Calculated results with some random noise added

At the approximate HSE06 level, N substituting for C adjacent to a vacant Si site in 4H-SiC (remark: N_C–v_Si can rearrange into a lower defect) shows a +1/0 level, VBM-referenced of -0.06 eV. According to approximate HSE06, substitutional P on the N sublattice beside Mn in place of one Ga atom in wurtzite GaN (P63mc) has a +2/+1 charge-state transition energy above the VBM of 0.8 eV. According to approximate HSE06, the Al_Hf-Sr_Hf pair in monoclinic HfO2 (remark: the host may rearrange around Al_Hf–Sr_Hf(0); the host may rearrange around Al_Hf–Sr_Hf(-1)) has a transition level for 0/-1 relative to the VBM of 0.94 eV. At the approximate HSE06 level, substitutional carbon on the boron sublattice next to a nitrogen vacancy in h-BN (remark: C_B–v_N can rearrange into a lower defect) shows a ε(+2/+1) − E_V of 0.77 eV. At the approximate HSE06 level, the Sn_C-C_i complex in C (Fd-3m) (remark: Sn_C–C_i(-1) may not be converged; Sn_C–C_i(-2) may not be converged) shows a transition level for -1/-2 relative to the VBM of 5.05 eV. At the approximate HSE06 level, silver replacing a silicon atom in Si-I shows a location of ε(-1/-2) above the valence band edge of 0.38 eV. According to approximate HSE06, Mg on the Si sublattice in the first coordination shell of the K_i defect in quartz (SiO2) (P3221) has a 0/-1 level relative to the VBM of 2.41 eV. According to approximate HSE06, a nearest-neighbor pair of the tungsten vacancy and a phosphorus atom occupying a selenium site in 2H-WSe2 (remark: P_Se–v_W(0) can rearrange into a lower defect; P_Se–v_W can rearrange into a lower defect) has a 0/-1 level relative to the VBM of 0.29 eV. At the approximate HSE06 level, a complex of Cl replacing an O atom and S on the O site in monoclinic Ga2O3 (remark: Cl_O–S_O(+5) may not be converged) shows a ε(+5/+3) above the valence band maximum of 1.9 eV. At the approximate HSE06 level, a missing aluminum atom beside a boron atom occupying an aluminum site in wurtzite AlN (remark: B_Al–v_Al can rearrange into a lower defect) shows a transition level for -1/-2 relative to the VBM of 2.58 eV. At the approximate HSE06 level, Si on Hf's site next to W on Hf's site in HfZrO4 (Pc) (an ordered alloy) shows a location of ε(+3/+2) above the valence band edge of 0.51 eV. According to approximate HSE06, carbon at a nitrogen site next to substitutional phosphorus on the silicon sublattice in β-Si3N4 has a ε(+2/+1) referenced to the valence band edge of 0.43 eV.